Estimates for ideal, clean interfaces

1. Pm-3m HfIr3(111) on Cmcm LaRh(001): ML-predicted r²SCAN+rVV10 work of separation per unit area 3.21 J/m²
2. C2/m Y2Si2O7(010) on Fm-3m ZrO2(111): ML-predicted r²SCAN+rVV10 work of separation per unit area 1.15 J/m²
3. P4/mmm MnPt(001) on P63mc BeO(10-10): ML-predicted r²SCAN+rVV10 (remark: this method failed a lab check: work of separation) work of separation per unit area 1.36 J/m²
4. Fd-3m ScNi2(111) on I41md NbAs(103): ML-predicted r²SCAN+rVV10 work of separation per unit area 3.05 J/m²
5. cubic HfRu (111)/orthorhombic Cu3Sn (100) interface: ML-predicted r²SCAN+rVV10 work of separation per unit area 3.54 J/m²
6. fcc Rh (100)/orthorhombic ZrGe2 (001) interface: ML-predicted r²SCAN+rVV10 work of separation per unit area 4.31 J/m²
7. cubic ZrRh3 (111)/half-Heusler HoAuSn (110) interface: ML-predicted r²SCAN+rVV10 (remark: this method failed a lab check: work of separation) work of separation per unit area 3.24 J/m²
8. fcc Au (100)/CsCl-type NdCd (110) interface: ML-predicted r²SCAN+rVV10 work of separation per unit area 2.91 J/m²
9. hexagonal BaAg5 (10-10)/tetragonal Ba3In2O6 (001) interface: ML-predicted r²SCAN+rVV10 (remark: this method failed a lab check: work of separation) work of separation per unit area 0.86 J/m²
10. α-Ti3SiC2 (0001)/tetragonal NbPd3 (001) interface: ML-predicted r²SCAN+rVV10 work of separation per unit area 4.78 J/m²
11. monoclinic Al2Ge2O7 (100)/trigonal CaCd2Sb2 (0001) interface: ML-predicted r²SCAN+rVV10 work of separation per unit area 0.58 J/m²
12. tetragonal Ta2Si (112)/cubic PdCu3 (111) interface: ML-predicted r²SCAN+rVV10 work of separation per unit area 3.9 J/m²
13. fcc Rh (100)/CsCl-type TbZn (111) interface: ML-predicted r²SCAN+rVV10 work of separation per unit area 4.53 J/m²
14. CuAu (101) on a Sr-terminated SrZrO3 (010) substrate: ML-predicted r²SCAN+rVV10 (remark: this method failed a lab check: a work of adhesion's change between two substrates) interface separation energy 0.93 J/m²
15. P63/mmc Ti2AlC(0001) on R-3c NdAlO3(0001): ML-predicted r²SCAN+rVV10 (remark: this method failed a lab check: work of separation) work of separation per unit area 2.39 J/m²
16. tetragonal Zr2Ni (110)/fluorite-type RaF2 (111) interface: ML-predicted r²SCAN+rVV10 (remark: this method failed a lab check: work of separation) work of separation per unit area 1.05 J/m²